Estimates for ideal, clean interfaces

When Ge₂ON₂(100) (Cmc2₁) grown on LaCrO₃(100) (Pnma) is calculated with surrogate r2SCAN+rVV10, the ideal work of separation is 3.18 J m-2.
We ran surrogate r2SCAN+rVV10 on orthorhombic Pd<sub>3</sub>S(001) on a rhombohedral NaInSe<sub>2</sub>(01-12) substrate (remark: this method failed a lab check: work of separation) and found that its ideal work of separation is 0.96 J m-2.
We ran surrogate r2SCAN+rVV10 on P63/mcm Ti5Si3(0001) on R-3m Sb2Te2Se(0001) (remark: this method failed a lab check: work of separation) and found that its ideal work of separation is 2.26 J m-2.
When Im-3m Mo(110) on P-6m2 NbN(10-10) is calculated with surrogate r2SCAN+rVV10, the ideal work of separation is 3.81 J m-2.
When AgMg(110) on SrVO3(110) (cubic perovskite structure) is calculated with surrogate r2SCAN+rVV10 (remark: this method has passed no lab check, and failed one on pairs that react), the ideal work of separation is 1.23 J m-2.
When Pm-3m Ba3SnO(110) on Pnma NaMgF3(001) is calculated with surrogate r2SCAN+rVV10 (remark: this method failed a lab check: work of separation), the ideal work of separation is 0.46 J m-2.
When cubic K<sub>2</sub>Se(110) on a rhombohedral MnTiO<sub>3</sub>(01-12) substrate is calculated with surrogate r2SCAN+rVV10, the ideal work of separation is 0.64 J m-2.
We ran surrogate r2SCAN+rVV10 on trigonal Zr<sub>5</sub>Te<sub>6</sub>(11-20) on a cubic InP(110) substrate (remark: this method failed a lab check: work of separation) and found that its ideal work of separation is 1.06 J m-2.
When a Pt(111) coating on NaCl(110) (rock salt structure) is calculated with surrogate r2SCAN+rVV10 (remark: this method failed a lab check: a work of adhesion's change between two substrates), the ideal work of separation is 0.67 J m-2.
We ran surrogate r2SCAN+rVV10 on orthorhombic Cr<sub>3</sub>C<sub>2</sub>(001) on a cubic GaAs(100) substrate (remark: this method failed a lab check: work of separation) and found that its ideal work of separation is 2.68 J m-2.
When a Rh(001) coating on V<sub>2</sub>C(110) (ζ-Fe2N structure) is calculated with surrogate r2SCAN+rVV10 (remark: this method has passed no lab check, and failed one on pairs that react), the ideal work of separation is 5.53 J m-2.
We ran surrogate r2SCAN+rVV10 on tetragonal FePd(101) on an orthorhombic TlI(010) substrate (remark: this method failed a lab check: work of separation) and found that its ideal work of separation is 0.85 J m-2.
When hexagonal Tc(10-10) on an orthorhombic SrSi<sub>6</sub>N<sub>8</sub>(110) substrate is calculated with surrogate r2SCAN+rVV10 (remark: this method failed a lab check: work of separation), the ideal work of separation is 4.04 J m-2.
When Fdd2 PdF4(100) on P42/mnm CoF2(101) is calculated with surrogate r2SCAN+rVV10, the ideal work of separation is 1.17 J m-2.
We ran surrogate r2SCAN+rVV10 on trigonal SrSb<sub>2</sub>O<sub>6</sub>(10-12) on a cubic K<sub>3</sub>OI(100) substrate and found that its ideal work of separation is 1.7 J m-2.
When P-3m1 Sc2C(10-10) on Fm-3m ThN(100) is calculated with surrogate r2SCAN+rVV10, the ideal work of separation is 1.67 J m-2.
When cubic YPt<sub>3</sub>(100) on a tetragonal Ta<sub>2</sub>B(211) substrate is calculated with surrogate r2SCAN+rVV10, the ideal work of separation is 5.14 J m-2.
When Fm-3m HfN(100) on P42/mnm TiO2(100) is calculated with surrogate r2SCAN+rVV10 (remark: this method failed a lab check: work of separation), the ideal work of separation is 1.95 J m-2.
We ran surrogate r2SCAN+rVV10 on Fm-3m Mg2Ge(110) on Pnma LaGaO3(100) and found that its ideal work of separation is 1.58 J m-2.
We ran surrogate r2SCAN+rVV10 on tetragonal IrO<sub>2</sub>(101) on a cubic HfMo<sub>2</sub>(110) substrate and found that its ideal work of separation is 5.1 J m-2.
When tetragonal MoSi<sub>2</sub>(110) on an orthorhombic MgB<sub>4</sub>(001) substrate is calculated with surrogate r2SCAN+rVV10 (remark: this method failed a lab check: work of separation), the ideal work of separation is 2.92 J m-2.
When an Al(111) coating on PtSi(111) (MnP structure) is calculated with surrogate r2SCAN+rVV10 (remark: this method has passed no lab check, and failed one on pairs that react), the ideal work of separation is 2.51 J m-2.
We ran surrogate r2SCAN+rVV10 on tetragonal Pt<sub>2</sub>Si(112) on a tetragonal W<sub>2</sub>B(211) substrate and found that its ideal work of separation is 3.9 J m-2.
We ran surrogate r2SCAN+rVV10 on cubic TbHg(111) on a hexagonal Mo<sub>2</sub>GaC(0001) substrate and found that its ideal work of separation is 3.72 J m-2.